Rough figures, taken from calculations and perturbed at random

## Sc2O3, Sn(Sc) diffusing via V(Sc) carrying total charge -2, bixbyite
approximate HSE06 results
long-range migration barrier (in all three dimensions): 3.4 eV

## zinc-blende ZnS, mobile interstitial Co [+1], unpaired electrons: 2
approximate r2SCAN results
migration barrier (in all three dimensions): 0.25 eV

## zinc-blende CdTe, Sb(i) with charge +3
approximate HSE06 results
rate-limiting migration barrier (in all three dimensions): 0.48 eV

## SrTiO3 (I4/mcm), B interstitial in charge state +3, tetragonal
approximate r2SCAN results
migration barrier (in all three dimensions): 2.21 eV

## GaSb (F-43m), zinc migration by the interstitial mechanism, zinc-blende, charge 0
approximate HSE06 results
remark: At the lowest form or the saddle a carrier is only weakly bound, and spreads over much of the supercell
hopping barrier for long-range diffusion (in all three dimensions): 1.36 eV

## hafnon, HfSiO4, substitutional C on the O sublattice diffusing with a O vacancy, q = -2
approximate r2SCAN results
remark: At the highest saddle the closed shell isn't the lowest electronic state
migration barrier (along [0 1 0]): 4.15 eV

## SiO2, Li on interstitial sites carrying total charge +1, α-quartz
approximate r2SCAN results
hopping barrier for long-range diffusion (along [0 0 1]): 0.43 eV

## bulk hexagonal BN, interstitial Cu with charge +1
approximate r2SCAN results
remark: The lowest form's or the saddle's largest moves, in the smaller cell and then in HSE06, add up to over 0.8 Å, so HSE06's value is less sure
migration energy (within the (0 0 1) plane): 0.08 eV

## ZnSe (F-43m), mobile interstitial Zr with charge +1, zinc-blende, unpaired electrons: 3
approximate r2SCAN results
remark: The search reached its limit of time before it had tried every likely hop, so a lower path is likelier than usual; If the spin changes on the way, to 1 unpaired electrons, the barrier in r2SCAN could be as low as 0.78 eV
diffusion barrier (in all three dimensions): 1.68 eV

## TiO2 (I41/amd), migration of interstitial Sb, anatase, charge +5
approximate r2SCAN results
remark: In r2SCAN a form with the displaced host atom further from the guest, or the host further rearranged, lies up to 0.4 eV below the lowest compact form
activation energy for migration (in all three dimensions): 2.24 eV

## zinc-blende AlAs, interstitial Zn atom in charge state +2
approximate r2SCAN results
hopping barrier for long-range diffusion (in all three dimensions): 0.89 eV

## MgO (Fm-3m), +2 state of Ni interstitial, rock-salt, unpaired electrons: 2
approximate r2SCAN results
kinetic barrier to long-range diffusion (in all three dimensions): 0.26 eV